Machine-learning estimates for known or invented materials.

When Cs2NaLi3As2 (Pm) is calculated with ML-r2SCAN + SOC, the valence spin splitting coefficient α is 0.098 eV Å. We ran ML-r2SCAN + SOC on Br2 C6 F4 (P2$_{1}$/c) and found that its valence spin splitting coefficient α is 0.000 eV Å. We ran ML-r2SCAN + SOC on Al2 Cl14 K1 Li2 Ra1 Y1 (R3) and found that its valence spin splitting coefficient α is 0.082 eV Å. We ran ML-r2SCAN + SOC on F2 K1 Na1 (R$\bar{3}$m) and found that its valence spin splitting coefficient α is 0.000 eV Å. We ran ML-r2SCAN + SOC on O9 Pd1 Sn2 Sr3 (P$\bar{3}$m1) and found that its valence spin splitting coefficient α is 0.000 eV Å. When Bi(OH)2I (P21/m) is calculated with ML-r2SCAN + SOC, the valence spin splitting coefficient α is 0.000 eV Å. We ran ML-r2SCAN + SOC on Ca1 O3 Ti1 (Pm$\bar{3}$m) and found that its valence spin splitting coefficient α is 0.000 eV Å. When Sr2GdVO6 (C2/m) is calculated with ML-r2SCAN + SOC, the valence spin splitting coefficient α is 0.000 eV Å. We ran ML-r2SCAN + SOC on Ce1 Cs1 K1 Se3 (C2/m) and found that its valence spin splitting coefficient α is 0.000 eV Å. When Ba1 O6 Sb1 Ta1 (P$\bar{3}$1c) is calculated with ML-r2SCAN + SOC, the valence spin splitting coefficient α is 0.000 eV Å. We ran ML-r2SCAN + SOC on Cr2 Gd6 Mo1 S18 (P3$_{2}$21) and found that its valence spin splitting coefficient α is 0.096 eV Å. When Ac1 Cs4 F17 In2 (P$\bar{3}$1m) is calculated with ML-r2SCAN + SOC, the valence spin splitting coefficient α is 0.000 eV Å. When CuZn13O33 (C2/m) is calculated with ML-r2SCAN + SOC, the valence spin splitting coefficient α is 0.000 eV Å. We ran ML-r2SCAN + SOC on H$_{23}$C$_{22}$SN$_{9}$O$_{4}$ (P1) and found that its valence spin splitting coefficient α is 0.015 eV Å. We ran ML-r2SCAN + SOC on Cs3 H5 Zn1 (I4/mcm) and found that its valence spin splitting coefficient α is 0.000 eV Å. When RbLuGeSe3 (P21/m) is calculated with ML-r2SCAN + SOC, the valence spin splitting coefficient α is 0.000 eV Å. When C12H14O16Mg3 (P-1) is calculated with ML-r2SCAN + SOC, the valence spin splitting coefficient α is 0.000 eV Å. When C$_{10}$H$_{10}$CdF$_{4}$N$_{2}$ (C2/c) is calculated with ML-r2SCAN + SOC, the valence spin splitting coefficient α is 0.000 eV Å. We ran ML-r2SCAN + SOC on KTP-type TlTiO(PO$_{4}$) and found that its valence spin splitting coefficient α is 0.085 eV Å. When Ca1 O4 Rh2 (Fd$\bar{3}$m) is calculated with ML-r2SCAN + SOC, the valence spin splitting coefficient α is 0.000 eV Å. We ran ML-r2SCAN + SOC on Hf2I3Br3 (P-62m) and found that its valence spin splitting coefficient α is 0.093 eV Å. When F7 Na1 Sr3 (Cmcm) is calculated with ML-r2SCAN + SOC, the valence spin splitting coefficient α is 0.000 eV Å. When C12H16O2 (P-1) is calculated with ML-r2SCAN + SOC, the valence spin splitting coefficient α is 0.000 eV Å. When Bi2 F1 La1 O4 (P4/mmm) is calculated with ML-r2SCAN + SOC, the valence spin splitting coefficient α is 0.000 eV Å. We ran ML-r2SCAN + SOC on Cd1 Hg1 S2 (Pnma) and found that its valence spin splitting coefficient α is 0.000 eV Å. When F8 O5 Sb6 (P1) is calculated with ML-r2SCAN + SOC, the valence spin splitting coefficient α is 0.066 eV Å. We ran ML-r2SCAN + SOC on Zn2PbO4 (Fd-3m) and found that its valence spin splitting coefficient α is 0.000 eV Å. We ran ML-r2SCAN + SOC on Pd3 Rb2 S4 (Fmmm) and found that its valence spin splitting coefficient α is 0.000 eV Å. We ran ML-r2SCAN + SOC on Cs8 F20 Se1 Sr4 (P$\bar{3}$m1) and found that its valence spin splitting coefficient α is 0.000 eV Å. When C$_{15}$H$_{16}$N$_{2}$O$_{5}$S (P$\bar{1}$) is calculated with ML-r2SCAN + SOC, the valence spin splitting coefficient α is 0.000 eV Å. We ran ML-r2SCAN + SOC on Cr2 H6 K1 O14 Y3 (R$\bar{3}$m) and found that its valence spin splitting coefficient α is 0.000 eV Å. When Br1 H6 N3 O12 (P$\bar{1}$) is calculated with ML-r2SCAN + SOC, the valence spin splitting coefficient α is 0.000 eV Å.